Estimated by a model fitted to DFT

Q: What does ML-estimated HSE06 give for the nearest-neighbour pair of In at a site normally held by Hf and the Ag-on-Hf substitution in monoclinic HfO2 (remark: shallow levels aren't counted)?
A: The +1/0 level relative to the VBM is 0.35 eV.